Estimates for ideal, clean interfaces

ML-r2SCAN+rVV10 gives hexagonal Ti(0001) on hexagonal MoSe₂(0001) (remark: this method failed a lab check: work of separation) a work of separation of 1.85 J m-2.